Surrogate-model predictions for materials that may not exist

We ran ML-r2SCAN+U shifted to the HSE06 gap on CuHgF4 (Cmmm) and found that its α at 589 nm (direct transitions only) is 0.0 per μm.
When hafnium thorium oxide (Hf7ThO16) (P1) is calculated with ML-r2SCAN shifted to the HSE06 gap, the α at 589 nm (direct transitions only) is 0.0 per μm.
When AsP3O9 (Cc) is calculated with ML-r2SCAN shifted to the HSE06 gap, the α at 589 nm (direct transitions only) is 0.0 per μm.
We ran ML-r2SCAN+rVV10 shifted to the HSE06 gap on silver osmium bromide (Ag2OsBr6) (I222) and found that its α at 589 nm (direct transitions only) is 15.9 per μm.